Machine-learning estimates, not calculations

Formula & Method & Remark & Separation work [J/m²] \\
\hline
Mo₂B(101) on Ca₄P₂O(001) & ML-r²SCAN+rVV10 & this method failed a lab check: work of separation & 1.84 \\
Ni₃Ge(111) on BaMg₂Bi₂(0001) & ML-r²SCAN+rVV10 & this method failed a lab check: work of separation & 1.93 \\
TmIn₃(110) on ZrRh₃(110) & ML-r²SCAN+rVV10 & - & 3.57 \\
FeNi(001) on Li₃P(10-10) & ML-r²SCAN+rVV10 & this method failed a lab check: work of separation & 1.35 \\
Mg(0001) on rhombohedral LaAlO₃(11-20) & ML-r²SCAN+rVV10 & this method failed a lab check: work of separation & 0.93 \\
LaCu₂(10-11) on V₃B₂(201) & ML-r²SCAN+rVV10 & - & 3.16 \\
BaZrO₃(110) on B₂O₃(01-11) & ML-r²SCAN+rVV10 & - & 1.03 \\
MgPd(100) on Ti₃SiC₂(10-12) & ML-r²SCAN+rVV10 & - & 3.3 \\
C2/m BiSe2(10-1) on F-43m GaAs(111)A & ML-r²SCAN+rVV10 & - & 1.11 \\
NdZn(110) on HoTl(100) & ML-r²SCAN+rVV10 & - & 2.34 \\
ZrTe₂(0001) on rhombohedral InSe(0001) & ML-r²SCAN+rVV10 & this method failed a lab check: work of separation & 0.28 \\
NdOCl(001) on CdCN₂(01-12) & ML-r²SCAN+rVV10 & - & 0.32 \\
HgCdTe₂(100) [zincblende (110)] on hexagonal BN(0001) & ML-r²SCAN+rVV10 & - & 0.24 \\
R-3m Cs2O(10-14) on P42/mnm MnO2(100) & ML-r²SCAN+rVV10 & - & 0.93 \\
TbMg(110) on Pd₄Se(100) & ML-r²SCAN+rVV10 & - & 3.8 \\
V₈N(100) on CoSn₂(101) & ML-r²SCAN+rVV10 & - & 3.57 \\
ThO₂(111) on NaCl(100) & ML-r²SCAN+rVV10 & - & 0.25 \\
Fm-3m CoSi2(111) on I4/mmm VNi3(101) & ML-r²SCAN+rVV10 & - & 4.97 \\
Mo₂C(101) on KN₃(100) & ML-r²SCAN+rVV10 & this method failed a lab check: work of separation & 1.12 \\
LaGa₂(10-12) on TiC(100) & ML-r²SCAN+rVV10 & - & 2.1 \\
P63/mmc NiAs(10-10) on I23 Bi12GeO20(110) & ML-r²SCAN+rVV10 & this method failed a lab check: work of separation & 0.62 \\
Nb₂Se(100) on Ca₃PN(100) & ML-r²SCAN+rVV10 & this method failed a lab check: work of separation & 1.6 \\
Th₃Sb₄(110) on rhombohedral MoS₂(0001) & ML-r²SCAN+rVV10 & - & 0.5 \\
Mg₂Si(110) on CuInTe₂(110) & ML-r²SCAN+rVV10 & - & 1.41 \\
Na₃OCl(100) on CaS(100) & ML-r²SCAN+rVV10 & - & 0.7 \\
K₂SO₄(100) on BiNbO₄(010) & ML-r²SCAN+rVV10 & - & 0.61 \\
W₂C(101) on Ge₂As₂Te₅(0001) & ML-r²SCAN+rVV10 & this method failed a lab check: work of separation & 2.5 \\
I4/mmm TaNi2(112) on Pm-3n Nb3Au(100) & ML-r²SCAN+rVV10 & - & 4.69 \\
I4/mcm V5Si3(100) on Pnma SrCaGe(100) & ML-r²SCAN+rVV10 & this method failed a lab check: work of separation & 1.94 \\
Ni(100) on MnTiO₃(01-12) & ML-r²SCAN+rVV10 & this method failed a lab check: work of separation & 1.64 \\
Mo₃Ga(110) on SrMg(100) & ML-r²SCAN+rVV10 & - & 2.97 \\
PdCoO₂(0001) on bcc W(100) & ML-r²SCAN+rVV10 & - & 5.82 \\